Estimates, from a fitted model

# ML-estimated modulus of compression [GPa]; ML-estimated energy of formation [eV/atom]; ML-estimated melting point T_m [K]; ML-estimated Debye temperature [kelvins]; ML-estimated shear modulus μ [gigapascals]
NbNd2YO7 is 135 -3.6 2300 454 75
Sn(Mo<sub>3</sub>Se<sub>4</sub>)<sub>2</sub> is 59 -0.55 1400 209 23.8
Ce<sub>3</sub>Zn<sub>8</sub>Se<sub>12</sub>S<sub>2</sub> is 52 -1.3 1500 245 25.8
Si<sub>0.96</sub>Ge<sub>0.04</sub>PtS is 175 -0.78 1600 382 83
FeSb<sub>3</sub>P<sub>3</sub> is 90 -0.14 990 385 65
Y<sub>3</sub>MgCo<sub>4</sub>O<sub>11</sub> is 191 -2.6 1900 540 90
SrCo<sub>6</sub> is 106 0.03 1500 338 48.8
Pb<sub>0.6</sub>S<sub>0.4</sub>O<sub>1.968</sub> is 63 -1.5 1200 251 24.2
TmV<sub>6</sub>Ge<sub>6</sub> is 153 -0.45 1800 506 101
SrTeTiO<sub>6</sub> is 95 -2.5 1800 417 47.4
Ca<sub>2</sub>ZnTeO<sub>6</sub> is 146 -2.4 1900 475 64
NaNiBr<sub>3</sub> is 19.4 -1.1 830 163 8.9
RbPd<sub>13</sub> is 154 -0.01 1700 262 45.0
TlHO is 16.1 -0.77 540 137 7.7
Ta0.76Cu0.24O2 is 197 -2.8 1900 415 71
Mg<sub>0.08</sub>Al<sub>2</sub>Zn<sub>0.74</sub>Fe<sub>0.072</sub>Cu<sub>0.108</sub>O<sub>4</sub> is 207 -3.0 2000 739 99
NH<sub>4</sub>P<sub>4</sub>O<sub>6</sub>Br is 18.3 -1.4 480 275 11.1
Sm2Hf2O7 is 175 -3.8 2600 459 94
PbPd<sub>2</sub>O<sub>4</sub> is 157 -0.8 1300 291 42.4
CePd0.25Ni1.462As2 is 96 -0.9 1500 292 49.8
Na<sub>0.45</sub>Ca<sub>0.55</sub>Mg<sub>0.46</sub>Ti<sub>0.54</sub>Si<sub>2</sub>O<sub>6</sub> is 113 -3.2 1600 640 58
Fe1.94Cu0.06O3 is 204 -1.7 1700 571 74
Pd<sub>3</sub>Au<sub>4</sub>F<sub>18</sub> is 22.5 -1.2 630 191 13.2
SrAl<sub>2</sub>S<sub>4</sub> is 41.8 -1.7 1500 337 25.2